Surrogate-model predictions (not first-principles results):

We ran ML-DFT (r2SCAN) on Mn and Si on each other's sites in Y4ScMnAlSi5 (space group P-3m1) (charge: 0) and found that its energy to exchange two nearby atoms is 1.4 eV.